# ML estimates for possibly hypothetical materials (not simulated directly)

According to ML-r²SCAN with HSE06 band edges, O on F's site in Sr2Y(CO3)2F3 (Pbcn) (remark: further charges may be stable) has a (0/-) acceptor level above the valence band of 2.31 eV.
According to ML-r²SCAN+U and HSE06, Ca3F14Fe2Sr (Pc, No. 7) has an optical permittivity ε_opt of 2.23.